Machine-learning estimates, not calculations

estimated HSE06 gives a fluorine interstitial paired with a copper interstitial in β-gallia an Eb for neutral pair from neutral constituents (isolated defects minus complex) of 3.59 eV.

ML-HSE06 gives Fe on Hf's site next to N on O's site in monoclinic HfO2 (P21/c) an Eb for Fe(Hf)[-] + N(O)[0] -> (Fe(Hf)-N(O))[-] (isolated defects minus complex) of 0.53 eV.

ML-HSE06 gives a selenium-for-nitrogen substitution paired with a scandium-for-gallium substitution in hexagonal gallium(III) nitride an Eb for neutral pair from neutral constituents (isolated defects minus complex) of -0.03 eV.

ML-predicted HSE06 predicts that a palladium-for-carbon substitution paired with a fluorine-for-carbon substitution in 4H-carborundum (P63mc) has an Eb for F(C)[+] + Pd(C)[+] -> (F(C)-Pd(C))[2+] (isolated defects minus complex) of 1.37 eV.

surrogate HSE06 predicts that Ga on Si's site next to Sr on Si's site in zinc-blende SiGe (F-43m) (an ordered alloy) has an Eb for neutral pair from neutral constituents (isolated defects minus complex) of 0.29 eV.

ML-estimated HSE06 predicts that a niobium-for-tin substitution paired with a gallium-for-tin substitution in tetragonal stannous oxide has an Eb for Ga(Sn)[0] + Nb(Sn)[+] -> (Ga(Sn)-Nb(Sn))[+] (isolated defects minus complex) of 0.08 eV.

estimated HSE06 predicts that a scandium-for-indium substitution paired with an aluminum-for-indium substitution in CuAu-I ordered In0.5Ga0.5As (long-range-ordered alloy) has an Eb for Al(In)[0] + Sc(In)[0] -> (Al(In)-Sc(In))[0] (isolated defects minus complex) of -0.05 eV.

surrogate HSE06 gives a manganese-for-cadmium substitution paired with an aluminum-for-cadmium substitution in zinc blende cadmium(II) telluride an Eb for EF = Ev + Eg/2 (isolated defects minus complex) of 0.12 eV.

ML-estimated HSE06 predicts that an antimony-for-aluminum substitution paired with a carbon-for-nitrogen substitution in wurtzite aluminium nitride (P63mc) has an Eb for C(N)[-] + Sb(Al)[0] -> (C(N)-Sb(Al))[-] (isolated defects minus complex) of 0.81 eV.

estimated HSE06 predicts that C on Zr's site next to Sc on Zr's site in monoclinic ZrO2 (P21/c) has an Eb for C(Zr)[2+] + Sc(Zr)[0] -> (C(Zr)-Sc(Zr))[2+] (isolated defects minus complex) of 0.92 eV.

ML-HSE06 predicts that a gallium-for-germanium substitution paired with a boron-for-germanium substitution in alpha-quartz germanium oxide (P3121) has an Eb for EF = Ev + Eg/2 (isolated defects minus complex) of -0.6 eV.

surrogate HSE06 gives a manganese interstitial paired with a tungsten-for-boron substitution in c-boron nitride an Eb for neutral pair from neutral constituents (isolated defects minus complex) of 2.38 eV.

surrogate HSE06 gives a manganese interstitial paired with a substitutional zinc impurity in diamond cubic elemental silicon an Eb for neutral pair from neutral constituents (isolated defects minus complex) of 2.65 eV.

surrogate HSE06 gives La on Si's site next to interstitial Li in ZrSiO4 (I41/amd) an Eb for La(Si)[0] + Li(i)[+] -> (La(Si)-Li(i))[+] (isolated defects minus complex) of 0.49 eV.

ML-predicted HSE06 predicts that a selenium-for-nitrogen substitution paired with a gallium-for-nitrogen substitution in beta-trisilicon tetranitride (P63/m) has an Eb for Ga(N)[+] + Se(N)[+] -> (Ga(N)-Se(N))[2+] (isolated defects minus complex) of -0.02 eV.

ML-estimated HSE06 gives a fluorine interstitial paired with a magnesium vacancy in rock salt magnesia an Eb for V(Mg)[2-] + F(i)[0] -> (V(Mg)-F(i))[2-] (isolated defects minus complex) of 1.19 eV.

ML-estimated HSE06 gives an oxygen self-interstitial paired with a lanthanum-for-indium substitution in bixbyite indium sesquioxide an Eb for EF = Ev + Eg/2 (isolated defects minus complex) of 0.51 eV.

ML-estimated HSE06 predicts that a nitrogen interstitial paired with a zinc-for-aluminum substitution in alpha-aluminium oxide (R-3c) has an Eb for neutral pair from neutral constituents (isolated defects minus complex) of 2.55 eV.

estimated HSE06 gives a potassium interstitial paired with a phosphorus-for-indium substitution in monoclinic indium gallium zinc oxide (InGaZnO4) (P2/m) (long-range-ordered alloy) an Eb for P(In)[0] + K(i)[+] -> (P(In)-K(i))[+] (isolated defects minus complex) of 0.45 eV.

surrogate HSE06 gives Ga on P's site next to N on P's site in zinc-blende InP (F-43m) an Eb for EF = Ev + Eg/2 (isolated defects minus complex) of 0.38 eV.

ML-predicted HSE06 predicts that an oxygen self-interstitial paired with a chromium interstitial in B4 zinc(II) oxide has an Eb for Cr(i)[+] + O(i)[0] -> (Cr(i)-O(i))[+] (isolated defects minus complex) of 0.53 eV.

estimated HSE06 predicts that a scandium-for-silicon substitution paired with a nitrogen-on-oxygen antisite in orthorhombic disilicon dinitride oxide (Si2N2O) (Cmc21) has an Eb for n-type limit, EF = Ec (isolated defects minus complex) of -1.34 eV.

ML-HSE06 gives a phosphorus vacancy paired with a tungsten-for-gallium substitution in zinc blende gallium(III) phosphide an Eb for n-type limit, EF = Ec (isolated defects minus complex) of 1.61 eV.

estimated HSE06 predicts that Re on Mo's site next to interstitial Cl in 2H-MoS2 (P63/mmc) has an Eb for p-type limit, EF = Ev (isolated defects minus complex) of -0.25 eV.